Sr2MgGa3Sn4 [P-4m2] | ML-r2SCAN | Young's modulus 33 GPa
VIr2SnGa2 [P63/mmc, #194] | ML-PBEsol | Young's modulus 156 GPa
TiTcN [P4/nmm, #129] | ML-r2SCAN | Young's modulus 416 GPa
Mg2MnTeO6 [C2/c, #15] | ML-r2SCAN+U | Young's modulus 154 GPa
GaNi2Sb3As2Au4 [R-3m, #166] | ML-PBEsol | Young's modulus 65 GPa
Ni3Ir7 [C2/m, #12] | ML-r2SCAN | Young's modulus 429 GPa
Ni15AuIr2Zn2 [R-3m, #166] | ML-r2SCAN | Young's modulus 239 GPa
NaHg4PTe3 [R3, #146] | ML-r2SCAN+rVV10 | Young's modulus 30 GPa
Sr2Cu3Si2 [C2/m, #12] | ML-r2SCAN | Young's modulus 80 GPa
SmRe2 [P63/mmc, #194] | ML-r2SCAN | Young's modulus 97 GPa
CaLaCuB3Pd4 [P-4m2, #115] | ML-r2SCAN | Young's modulus 116 GPa
KAuGa2SeS3 [P3m1, #156] | ML-r2SCAN+rVV10 | Young's modulus 45 GPa
CoNiGe4O10 [Cmcm] | ML-r2SCAN+rVV10 | Young's modulus 242 GPa
W6GeAl [P4mm, #99] | ML-r2SCAN | Young's modulus 352 GPa
Ta6Nb5V3B8H8 [Cm, #8] | ML-r2SCAN | Young's modulus 373 GPa
IrPt6MgSi4 [P-43m, #215] | ML-r2SCAN | Young's modulus 193 GPa